Output of a DFT surrogate for materials that may not exist (not simulated directly).

When the (100) surface of ZnIn2Bi in P4/mmm, #123 is calculated with ML-r²SCAN+rVV10, the WF is 4.12 eV.

We ran ML-r²SCAN+rVV10 on a ferroelectric orthorhombic ZrO2(100)/Ba5Sb4(001) junction (remark: this method failed a lab check) and found that its work of separation is 0.82 J m⁻².

We ran ML-DFT (r2SCAN) on a neutral Bi vacancy (VBi) in BaAu2BiP in P21/m, #11 (Bi-rich) and found that its defect formation enthalpy ΔHf is 0.92 eV.

When Ag4In in Pnma, #62 is calculated with ML-DFT (r2SCAN), the bulk modulus K is 93 GPa.

We ran ML-hybrid DFT (HSE06) on a Se vacancy (VSe) in RhSeF in P3m1, #156 (remark: further charges may be stable) and found that its (+/0) CTL above the VBM is 0.40 eV.

When the MnP-type NiSi(011)/Al(111) interface is calculated with ML-r²SCAN+rVV10 (remark: this method failed a lab check), the work of separation is 2.27 J m⁻².

When ScAlSiAg2Sn3 in Pnnm, #58 is calculated with ML-DFT (r2SCAN), the Drude plasma energy ħΩ_p is 4.42 eV.

When single-layer MoSi2N4 contacted by Pt3Sn(111) is calculated with ML-r²SCAN+rVV10, the unrelaxed interfacial cleavage energy is 0.47 J m⁻².

We ran ML-r²SCAN+rVV10 with HSE06 band edges on the CaMnO3(001)/SrZnO2(100) heterojunction and found that its barrier height for holes going from CaMnO3 to SrZnO2 is -1.19 eV.

When non-crystalline Al–Hf–O–N (28.5 at.% Al, 14 at.% Hf, 31.1 at.% O and 26.5 at.% N) is calculated with ML-r²SCAN+rVV10 (remark: a learned potential made the glass), the per-atom formation energy is -2.45 eV/atom.

We ran ML-r²SCAN+rVV10 with HSE06 band edges on P42/ncm AuBr(001) on P42/mnm SnO2(101) and found that its barrier height for holes going from AuBr to SnO2 is 2.23 eV.

We ran ML-r²SCAN+rVV10 with HSE06 band edges on the ScN(100)/Bi4Si3O12(110) heterojunction and found that its barrier height for holes going from ScN to Bi4Si3O12 is 2.28 eV.

When K2Nb3F9 in C2/m, #12 is calculated with ML-DFT (r2SCAN), the shear modulus is 10.8 GPa.

We ran ML-DFT (r2SCAN) on a CoSn2 contact on GaN(10-10) and found that its interfacial energy is 1.40 J m⁻².

We ran ML-DFT (r2SCAN) on Hf3Ti2Si8Co in P-6m2 and found that its electron-phonon resistivity at 300 K is 30.2 μΩ·cm.

When amorphous Si45K32P16Li7 oxide is calculated with ML-r²SCAN with HSE06's shift (remark: a learned potential made the glass; this method failed a lab check), the estimated Tauc gap is 6.40 eV.

We ran ML-r²SCAN with HSE06 band edges on an O vacancy (VO) in SmMoO4I in P-1, #2 (in the growth that favours it most) (remark: further charges may be stable) and found that its formation energy ΔEf with the Fermi level at the center of the bandgap is 2.08 eV.

We ran ML-r²SCAN+rVV10 with HSE06 band edges on single-layer SnSe2 contacted by Pd(100) (remark: this method failed a lab check) and found that its electron Schottky barrier is 0.15 eV.

When a neutral As vacancy in Ta4PtAs2 in P6222 (As-rich) is calculated with ML-DFT (r2SCAN), the defect formation enthalpy ΔHf is 2.95 eV.

When GdV(PO4)2 in C2, #5 (at 300 K) is calculated with ML-r²SCAN+U, the isotopically pure κph is 3.3 W/m-K.

We ran ML-hybrid DFT (HSE06) on TlIn3Pb2I16 in C2/m, #12 and found that its high-frequency relative permittivity is 4.60.

When ordered Ba0.5Ca0.5Be2N2 in P4/nbm, #125 is calculated with ML-hybrid DFT (HSE06), the estimated bandgap energy is 2.70 eV.

When TiWSe in R3m, #160 is calculated with ML-DFT (PBEsol), the enthalpy of formation is -0.49 eV/atom.

When Br in Co at 700 K is calculated with ML-DFT (r2SCAN), the grain-boundary segregation free energy ΔG_seg is -1.20 eV.